Surrogate-model predictions

{"formula": "Si", "case": "defect pair of the Si self-interstitial and Mn at an interstitial site", "xc": "ML-estimated hybrid DFT (HSE06)", "association energy (p-type limit, EF = Ev, energy released on pairing) [eV]": 0.58}
{"formula": "monoclinic ZrO₂", "case": "defect pair of F at an interstitial site and C at an interstitial site", "xc": "ML-estimated hybrid DFT (HSE06)", "remark": "shallow levels aren't counted", "(3+/+) charge transition level above the VBM [eV]": 2.96}
{"formula": "monoclinic HfO₂", "case": "defect pair of Mg substituting for Hf and B substituting for Hf", "xc": "ML-estimated hybrid DFT (HSE06)", "remark": "shallow levels aren't counted", "(+/0) charge transition level below the CBM [eV]": 4.92}
{"formula": "3C-SiC", "case": "defect pair of P substituting for Si and Al substituting for C", "xc": "ML-estimated hybrid DFT (HSE06)", "association energy (Al_C× + P_Si• ⇌ (Al_C-P_Si)•, energy released on pairing) [eV]": 0.96}